Estimated by a model fitted to DFT

At the estimated r2SCAN+rVV10 level, TiAl (101) on top of Li2O (111) (antifluorite type) (remark: this method failed a lab check: a work of adhesion's change between two substrates) shows a W_sep of 0.81 J m-2.
According to estimated r2SCAN+rVV10, K (110) on top of TiO2 (101) (anatase structure) (remark: this method failed a lab check: a work of adhesion's change between two substrates) has a W_sep of 1.05 J m-2.
At the estimated r2SCAN+rVV10 level, Immm RbO(011) on F-43m GaP(100) shows a W_sep of 0.46 J m-2.
According to estimated r2SCAN+rVV10, orthorhombic CrB4 (101) on top of rhombohedral La4Ti3O12 (10-14) (remark: this method failed a lab check: work of separation) has a W_sep of 1.31 J m-2.
At the estimated r2SCAN+rVV10 level, P63/mcm Ti5Si3(10-11) on I41/amd Sn(101) shows a W_sep of 2.52 J m-2.
At the estimated r2SCAN+rVV10 level, cubic Co2MnGa (110) on top of orthorhombic P2O5 (100) (remark: this method failed a lab check: work of separation) shows a W_sep of 0.55 J m-2.
According to estimated r2SCAN+rVV10, Im-3m Cs(110) on P21/m Nb2Se3(10-1) has a W_sep of 0.87 J m-2.
At the estimated r2SCAN+rVV10 level, orthorhombic ZrGe2 (010) on top of tetragonal ZrO2 (100) (remark: this method failed a lab check: work of separation) shows a W_sep of 1.51 J m-2.
At the estimated r2SCAN+rVV10 level, hexagonal LiPd (10-10) on top of tetragonal Ta2B (101) shows a W_sep of 3.97 J m-2.
According to estimated r2SCAN+rVV10, Ga (010) on top of TiO2 (110) (brookite structure) (remark: this method failed a lab check: a work of adhesion's change between two substrates) has a W_sep of 0.66 J m-2.
According to estimated r2SCAN+rVV10, P63/mmc Co(10-11) on I-42d SiO2(101) (remark: this method failed a lab check: work of separation) has a W_sep of 2.09 J m-2.
According to estimated r2SCAN+rVV10, cubic Nb (110) on top of orthorhombic BaAu2P4 (001) (remark: this method failed a lab check: work of separation) has a W_sep of 3.7 J m-2.
At the estimated r2SCAN+rVV10 level, cubic Mo (100) on top of cubic AgSbF6 (100) (remark: this method failed a lab check: work of separation) shows a W_sep of 2.76 J m-2.
At the estimated r2SCAN+rVV10 level, cubic YbIn (110) on top of cubic Pb (100) shows a W_sep of 1.23 J m-2.
According to estimated r2SCAN+rVV10, monoclinic Sr2Ru3O10 (10-1) on top of cubic ZnSe (100) (remark: this method failed a lab check: work of separation) has a W_sep of 1.12 J m-2.
At the estimated r2SCAN+rVV10 level, Na (110) on top of ZrO2 (001) (tetragonal zirconia structure) (remark: this method failed a lab check: a work of adhesion's change between two substrates) shows a W_sep of 0.75 J m-2.
At the estimated r2SCAN+rVV10 level, cubic Al (100) on top of TaN (10-11) (P-6m2) shows a W_sep of 3.58 J m-2.
According to estimated r2SCAN+rVV10, cubic Ta (100) on top of orthorhombic FeAl6 (111) has a W_sep of 3.99 J m-2.
According to estimated r2SCAN+rVV10, CuAu (101) on top of BeAl2O4 (101) (olivine type) (remark: this method failed a lab check: a work of adhesion's change between two substrates) has a W_sep of 1.1 J m-2.
At the estimated r2SCAN+rVV10 level, Cmcm NiB(010) on Fm-3m ScAs(100) shows a W_sep of 1.55 J m-2.
At the estimated r2SCAN+rVV10 level, P213 PtAl(110) on Im-3m W(110) shows a W_sep of 4.05 J m-2.
At the estimated r2SCAN+rVV10 level, orthorhombic PtGe2 (010) on top of hexagonal RhTe (10-10) shows a W_sep of 1.74 J m-2.
At the estimated r2SCAN+rVV10 level, orthorhombic FeAs2 (101) on top of SnSe (010) (Cmcm) shows a W_sep of 1.2 J m-2.
At the estimated r2SCAN+rVV10 level, orthorhombic ZrSi (010) on top of hexagonal Mg (0001) shows a W_sep of 2 J m-2.